Estimates for ideal, clean interfaces

surrogate r²SCAN+rVV10 run on CdSnP2(110) (I-42d) on RbDyS2(10-14) (R-3m) finished: W_sep = 0.63 J/m²
surrogate r²SCAN+rVV10 run on Nb3B4(001) (Immm) on Cu3PSe4(010) (Pmn21) (remark: this method failed a lab check: work of separation) finished: W_sep = 2.98 J/m²
surrogate r²SCAN+rVV10 run on Ir4Si5(100) (P21/m) on Mo2C(101) (Pbcn) finished: W_sep = 4 J/m²
surrogate r²SCAN+rVV10 run on K3As(0001) (P63/mmc) on GaN(111)A (F-43m) finished: W_sep = 0.92 J/m²
surrogate r²SCAN+rVV10 run on NbN(10-10) (P-6m2) on MoN(10-10) (P63mc) finished: W_sep = 3.11 J/m²
surrogate r²SCAN+rVV10 run on Pm-3m ThRh3(100) on Pm-3m VIr3(100) finished: W_sep = 6.07 J/m²
surrogate r²SCAN+rVV10 run on Co(100) (Fm-3m) on Pt2B(0001) (P63/mmc) finished: W_sep = 4.16 J/m²
surrogate r²SCAN+rVV10 run on Fd-3m LiGa(111) on P6/mmm SrAg5(0001) finished: W_sep = 1.37 J/m²
surrogate r²SCAN+rVV10 run on ScS(100) (Fm-3m) on TaN(10-11) (P-6m2) finished: W_sep = 2.84 J/m²
surrogate r²SCAN+rVV10 run on VH2(110) (Fm-3m) on LaZn(110) (Pm-3m) finished: W_sep = 2.01 J/m²
surrogate r²SCAN+rVV10 run on ScNi2(111) (Fd-3m) on Si2CN4(100) (Aea2) (remark: this method failed a lab check: work of separation) finished: W_sep = 2.05 J/m²
surrogate r²SCAN+rVV10 run on Y(0001) on top of Ti-terminated Mn5Si3-type Ti5Si3(0001) (remark: this method has passed no lab check, and failed one on pairs that react) finished: W_sep = 2.66 J/m²